# ML estimates for possibly hypothetical materials (not simulated directly)

formula  symmetry  system  method  remark  result
AuPb3 in contact with 4H-SiC(000-1)  -  -  ML-r²SCAN  -  interfacial energy per unit area (γ_int) 1.8 J m⁻²
orthorhombic Li2Mg2(WO4)3  No. 60  Li antisite on the Mg site  ML-DD-RSH-CAM  further charges may be stable  acceptor level (0/-1) above Ev 2.7 eV
orthorhombic CdTa2N4  No. 63  -  ML-r²SCAN  -  high-frequency dielectric constant 12
monoclinic Ba4MgTi5O15  No. 8  -  ML-HSE  -  high-frequency dielectric constant 4.8
orthorhombic Mn2YO5  No. 63  neutral vacancy on the O sublattice, O-rich limit  ML-r²SCAN  -  formation energy E_f 2.6 eV
amorphous indium-tellurium-selenium (19 at.% In, 42 at.% Te and 39 at.% Se)  -  -  ML-r²SCAN  a learned potential made the glass  dielectric constant κ (static) 27
YScW2N6  P4/mmm  -  ML-r²SCAN  -  modulus of rigidity (G) 68 GPa
monoclinic LaPaS4  No. 12  -  ML-r2SCAN+rVV10  -  heat of formation -2.1 eV per atom